Surrogate-model predictions

Formula; Functional; Work of separation per unit area [J m-2]
hcp Er(0001) on top of orthorhombic PdSi(111); ML-r2SCAN+rVV10; 3.52